Machine-learning estimates, not calculations

Ca(111) (Fm-3m)/TiAl(101) (P4/mmm) | surrogate r²SCAN+rVV10 | work of separation: 1.96 J/m²
KErTe2(0001) (R-3m)/InSe(0001) (P-6m2) | surrogate r²SCAN+rVV10 | work of separation: 0.19 J/m²
ScTe(10-13) (P63/mmc)/CuAu(110) (P4/mmm) | surrogate r²SCAN+rVV10 | work of separation: 2.11 J/m²
Zr(10-10) (P63/mmc)/AlN(11-20) (P63mc) | surrogate r²SCAN+rVV10 (remark: this method failed a lab check: work of separation) | work of separation: 2.79 J/m²
Ti(10-10) (P63/mmc)/Zr2InN(0001) (P63/mmc) | surrogate r²SCAN+rVV10 | work of separation: 3.93 J/m²
K2Se3(010) (Cmc21)/TlBr(100) (Pm-3m) | surrogate r²SCAN+rVV10 | work of separation: 0.51 J/m²
Nb3Te(111) (Pm-3n)/Bi2Se3(0001) (R-3m) | surrogate r²SCAN+rVV10 (remark: this method failed a lab check: work of separation) | work of separation: 2.38 J/m²
Ce(001) on Ti-ended Ti2AlN(0001) (211 MAX structure) | surrogate r²SCAN+rVV10 (remark: this method has passed no lab check, and failed one on pairs that react) | work of separation: 2.9 J/m²
NbC(100) (Fm-3m)/LaGa2(10-11) (P6/mmm) | surrogate r²SCAN+rVV10 | work of separation: 1.54 J/m²
YB4(001) (P4/mbm)/CdO(100) (Fm-3m) | surrogate r²SCAN+rVV10 (remark: this method failed a lab check: work of separation) | work of separation: 2.4 J/m²
BeS(100) (F-43m)/Fe2O3(10-11) (R-3c) | surrogate r²SCAN+rVV10 | work of separation: 1.83 J/m²
IrF3(10-14) (R-3c)/LaN(100) (Fm-3m) | surrogate r²SCAN+rVV10 | work of separation: 3.05 J/m²
CaSnO3(01-12) (R-3)/Nb2Se9(001) (P-1) | surrogate r²SCAN+rVV10 | work of separation: 0.98 J/m²
TaC(100) (Fm-3m)/CuAu(101) (P4/mmm) | surrogate r²SCAN+rVV10 | work of separation: 2.1 J/m²
LuMg(110) (Pm-3m)/YPt2(100) (Fd-3m) | surrogate r²SCAN+rVV10 | work of separation: 3.31 J/m²
MoSi2(101) (I4/mmm)/Re(0001) (P63/mmc) | surrogate r²SCAN+rVV10 | work of separation: 4.6 J/m²
HfSi2(010) (Cmcm)/Sc2C(01-11) (P-3m1) | surrogate r²SCAN+rVV10 | work of separation: 2.78 J/m²
Pnnm RuSb2(110) on R-3c GaBO3(10-11) | surrogate r²SCAN+rVV10 | work of separation: 0.53 J/m²
Cs2TeCl6(110) (Fm-3m)/ZnTe(110) (F-43m) | surrogate r²SCAN+rVV10 | work of separation: 0.18 J/m²
Fm-3m Co(100) on F-43m TmNiSb(110) | surrogate r²SCAN+rVV10 (remark: this method failed a lab check: work of separation) | work of separation: 2.98 J/m²
RuAl(110) (Pm-3m)/GeO2(110) (P42/mnm) | surrogate r²SCAN+rVV10 (remark: this method failed a lab check: work of separation) | work of separation: 1.44 J/m²
Ni3Sn4(100) (C2/m)/LiF(100) (Fm-3m) | surrogate r²SCAN+rVV10 (remark: this method failed a lab check: work of separation) | work of separation: 0.49 J/m²
Au(100) (Fm-3m)/Ba3P2O8(0001) (R-3m) | surrogate r²SCAN+rVV10 (remark: this method failed a lab check: work of separation) | work of separation: 0.45 J/m²
YGe(010) (Cmcm)/ZrO2(111) (P21/c) | surrogate r²SCAN+rVV10 (remark: this method failed a lab check: work of separation) | work of separation: 1.33 J/m²